Estimated by a model fitted to DFT

Formula & Method & Remark & Work of separation W_sep [J m⁻²] \\
\hline
SrNbO3(010)/Cs2S3(010) junction & estimated r2SCAN+rVV10 & this method failed a lab check: work of separation & 1.26 \\
SiC(111)B [F-43m]/FeSi(100) junction & estimated r2SCAN+rVV10 & - & 3.68 \\
Nb5N6(10-12)/CoPt(101) junction & estimated r2SCAN+rVV10 & - & 2.27 \\
Co2MnSn(111)/RbAlF4(001) junction & estimated r2SCAN+rVV10 & this method failed a lab check: work of separation & 0.28 \\
PtSe2(0001)/Sr3GaN3(0001) junction & estimated r2SCAN+rVV10 & this method failed a lab check: work of separation & 0.66 \\
RuAl(110)/rock salt-structured LiF(110) & estimated r2SCAN+rVV10 & this method failed a lab check: a work of adhesion's change between two substrates & 0.69 \\
R-3m RbYS2(10-14) on Cmc21 Ag5SbS4(010) & estimated r2SCAN+rVV10 & - & 0.7 \\
P63mc Ru7B3(0001) on Pm-3m TiTc(111) & estimated r2SCAN+rVV10 & - & 5.22 \\
P4/nmm LaOBr(001) on I4/mcm SrS2(001) & estimated r2SCAN+rVV10 & - & 0.59 \\